| formula | functional | remark | result |
|---|---|---|---|
| PbTiO3/BiAl0.25Sc0.75O3 on LaGa0.5Sc0.5O3(001) | an ML model of a dielectric-dependent hybrid+SOC | this method failed a lab check | VBM of PbTiO3 relative to BiAl0.25Sc0.75O3 0.23 eV |
| Cu3Au(111) bonded to rock salt-type BaO(110) | ML-r²SCAN+rVV10 with HSE06 band edges | - | Schottky barrier height for electrons 1.08 eV |